Machine-learning estimates for possibly hypothetical materials.

Ca2FeAuS (P4/mmm); ML-r2SCAN meta-GGA; Im ε_inter at ħω = 0.5 eV: 24
Pb₄Y₃Te₈ (C2/m); ML-r2SCAN meta-GGA; Im ε_inter at ħω = 0.5 eV: 5
IrLaBa₂ (R3m); ML-r2SCAN+rVV10; Im ε_inter at ħω = 0.5 eV: 44
AlCoFeSc (F4̄3m); ML-r2SCAN meta-GGA; Im ε_inter at ħω = 0.5 eV: 54
Pt₄Mn₃La₂ (Fmmm); ML-r2SCAN meta-GGA; Im ε_inter at ħω = 0.5 eV: 54
AlIrSb (F4̄3m); ML-r2SCAN meta-GGA; Im ε_inter at ħω = 0.5 eV: 27
CaZrBe2AlIrPd4 (F-43m); ML-r2SCAN meta-GGA; Im ε_inter at ħω = 0.5 eV: 65
SrPd3Cu9 (C2/m); ML-r2SCAN meta-GGA; Im ε_inter at ħω = 0.5 eV: 84